According to ML-r²SCAN and PBEsol+U, Mg2CeH7 (P4_12_12, tetragonal) has an elastic modulus c66 of 47.9 GPa.
According to ML-r2SCAN meta-GGA, Sc3SbAs (P4/nmm, tetragonal) has an elastic modulus c66 of 64.8 GPa.
At the ML-r2SCAN meta-GGA level, Os14Mo9Al42NbTa2 (Cmmm, orthorhombic) shows an elastic modulus c66 of 132.7 GPa.
At the ML-r2SCAN meta-GGA level, AlMg3Ca3Ba9 (P2/m, monoclinic) shows an elastic modulus c66 of 8.9 GPa.